# Values estimated by a neural network for materials that may not exist

[ML-r2SCAN] Ti4CuC2S [P-6m2] (remark: without LO-TO splitting): highest Γ-point phonon frequency = 614 cm^-1
[ML-r2SCAN] Zr28TaB2C26 [P6322] (remark: without LO-TO splitting): highest Γ-point phonon frequency = 730 cm^-1
[ML-r2SCAN+rVV10] ScTeO3(NO3) [Cmce] (remark: without LO-TO splitting): highest Γ-point phonon frequency = 1520 cm^-1
[ML-r2SCAN+U] HO₂Zn [R3m] (remark: without LO-TO splitting): highest Γ-point phonon frequency = 3516 cm^-1
[ML-r2SCAN+rVV10] F₁₆H₈HfSn₉ [P1̄] (remark: without LO-TO splitting): highest Γ-point phonon frequency = 2118 cm^-1
[ML-r2SCAN] MoO₆PTl [Fddd] (remark: without LO-TO splitting): highest Γ-point phonon frequency = 1143 cm^-1
[ML-r2SCAN+U] Ni₂O₇Y₂ [Fd3̄m] (remark: without LO-TO splitting): highest Γ-point phonon frequency = 646 cm^-1
[ML-HSE06] double perovskite IrNd₂O₆Zn (remark: without LO-TO splitting): highest Γ-point phonon frequency = 672 cm^-1
[ML-r2SCAN+rVV10] NaLiC₂O₄·8H₂O [P1̄] (remark: without LO-TO splitting): highest Γ-point phonon frequency = 3641 cm^-1
[ML-r2SCAN+rVV10] Ac₂BaTe₄ [Cmcm] (remark: without LO-TO splitting): highest Γ-point phonon frequency = 140 cm^-1
[ML-r2SCAN] Co₂In₁₃Sr [C2/m] (remark: without LO-TO splitting): highest Γ-point phonon frequency = 214 cm^-1
[ML-r2SCANh] ordered Hg₀.₅Zn₀.₅As₂ [P4₁] (remark: without LO-TO splitting): highest Γ-point phonon frequency = 274 cm^-1
[ML-r2SCAN] P₂VY [Cmcm] (remark: without LO-TO splitting): highest Γ-point phonon frequency = 400 cm^-1
[ML-r2SCAN] Si7VN8 [P-62m] (remark: without LO-TO splitting): highest Γ-point phonon frequency = 1007 cm^-1
[ML-r2SCAN] Ag₂Al₂GeO₆ [C2/m] (remark: without LO-TO splitting): highest Γ-point phonon frequency = 752 cm^-1
[ML-r2SCAN+rVV10] Ga₃La₂Sn₂Te₁₀Y₃ [Pm] (remark: without LO-TO splitting): highest Γ-point phonon frequency = 210 cm^-1